Output of a DFT surrogate for real and hypothetical materials:

According to ML-DFT (r2SCAN), Pd3GaO6 [Cmmm, #65] has a bulk elastic modulus of 206 GPa. According to ML-DFT (r2SCAN), Li2Ga12Fe7Rh [Pmm2] has a bulk elastic modulus of 106 GPa.